Co (0001)/CaWO₄ (112) (scheelite type) stack / ML-r2SCAN+rVV10 with HSE06 band edges / φBn: 1.38 eV
Sb (0001)/Sr-terminated SrHfO₃ (010) (orthorhombic perovskite type) stack / ML-r2SCAN+rVV10 with HSE06 band edges / φBn: 3.81 eV
Ta (110)/SnO₂ (100) (rutile type) stack / ML-r2SCAN+rVV10 with HSE06 band edges / φBn: -0.48 eV
Cu(111) on YF3(001) (β-YF3 structure) / ML-r2SCAN+rVV10 with HSE06 band edges / φBn: 4.50 eV
CuZn (110)/GeO₂ (110) (rutile structure) stack / ML-r2SCAN+rVV10 with HSE06 band edges / φBn: 0.63 eV
Pb (111)/C (110) (diamond structure) stack / ML-r2SCAN+rVV10 with HSE06 band edges / φBn: 4.11 eV
CuAu (101)/MgF₂ (101) (rutile type) stack / ML-r2SCAN+rVV10 with HSE06 band edges / φBn: 3.60 eV
Ni (111)/BeO (101̄0) (wurtzite type) stack / ML-r2SCAN+rVV10 with HSE06 band edges / φBn: 5.39 eV